Output of a DFT surrogate for possibly hypothetical materials (not calculations):

formula	functional	remark	Ec − EF at the interface [eV]
film of HfN (100) (Fm3̄m) on Ba₂ZrS₄ (001) (I4/mmm)	ML-r²SCAN+rVV10 with HSE06 band edges	this method failed a lab check	-0.79
film of SrHg (110) (Pm3̄m) on TiO₂ (100) (P4₂/mnm)	ML-r²SCAN+rVV10 with HSE06 band edges	this method failed a lab check	0.46
film of Ru₅Si₃ (010) (Pbam) on GaN (110) (F4̄3m), coincidence cell 2	ML-r²SCAN+rVV10 with HSE06 band edges	this method failed a lab check	0.91
film of NbC (100) (Fm3̄m) on MgS (100) (Fm3̄m)	ML-r²SCAN+rVV10 with HSE06 band edges	this method failed a lab check	1.45
film of NiAl (110) (Pm3̄m) on LaOS (111) (Cmce)	ML-r²SCAN+rVV10 with HSE06 band edges	this method failed a lab check	1.79
film of PtIn₂ (110) (Fm3̄m) on LaBr₃ (101̄1) (P6₃/m)	ML-r²SCAN+rVV10 with HSE06 band edges	this method failed a lab check	1.43
film of Zr₃AlN (001) (Cmcm) on ZnSe (110) (F4̄3m)	ML-r²SCAN+rVV10 with HSE06 band edges	this method failed a lab check	0.44
film of TiAlN₂ (001) (P4/mmm) [rock salt (100)] on Cu₂ZnGeS₄ (001) (I4̄2m)	ML-r²SCAN+rVV10 with HSE06 band edges	this method failed a lab check	0.60
film of SrMg (100) (Pm3̄m) on BaZnF₄ (010) (Cmc2₁)	ML-r²SCAN+rVV10 with HSE06 band edges	this method failed a lab check	0.45
film of PdHg (101) (P4/mmm) on BeS (110) (F4̄3m)	ML-r²SCAN+rVV10 with HSE06 band edges	this method failed a lab check	1.74
film of HoAs (100) (Fm3̄m) on MgTe₂O₅ (010) (Pbcn)	ML-r²SCAN+rVV10 with HSE06 band edges	this method failed a lab check; 4f levels left out	1.05
P63/mmc C(0001) on Cmcm CaPtO3(011)	ML-r²SCAN+rVV10 with HSE06 band edges	this method failed a lab check	1.54
film of Cr₂AlC (0001) (P6₃/mmc) on HfSiO₄ (100) (I4₁/amd)	ML-r²SCAN+rVV10 with HSE06 band edges	this method failed a lab check	2.38
Pmmn Cu3Sn(021) on Fm-3m ThO2(111)	ML-r²SCAN+rVV10 with HSE06 band edges	this method failed a lab check	2.64
P6/mmm NbAu2(11-20) on P4/mbm KAlF4(001)	ML-r²SCAN+rVV10 with HSE06 band edges	this method failed a lab check	4.77
film of LuRh₂ (110) (Fd3̄m) on In₂Ge₂O₇ (010) (C2/m)	ML-r²SCAN+rVV10 with HSE06 band edges	this method failed a lab check	0.08